Estimates, from a fitted model

For each compound: ML-estimated electron affinity χ [electron-volts]; ML-estimated Young's modulus E [GPa]
Cs3Fe2Br7 = 2.71 17.6
SrHg2S3 = 3.97 51
CdHg(SZrN)4 = 3.91 122
CaFeS2 = 3.39 70
H6PdCNCl3 = 3.93 16.6
CH6NGeCl3 = 2.88 13.1
CuPS2 = 3.89 74
K2NaAg2.96Au0.04C6N6 = 2.64 23.6
ScZnInHg2S6 = 4.42 58
Ba3MoN4 = 1.24 68
TlLi3S2 = 1.84 38.1
BaCu2SnO4 = 2.82 79
Na0.9K0.1Cl = 0.71 33.6
Nd2N3 = 2.60 150
Sb4.8Bi3.2S8.1 = 4.31 45.4
Te0.91Se0.09 = 4.66 41.0
RbCd4Sb3 (R-3m, No. 166) = 3.10 21.1
GeMgSe4Ti2 = 4.16 99
Sm3IrS6 = 4.63 109
BaCu2SiS4 (P31, No. 144) = 2.53 79
Ba3SnTeS3 = 2.03 55
Zn1.5Sn0.5O2 = 3.49 92
K4Si2Mo3P10 = 2.87 51
LuTlS2 = 2.46 72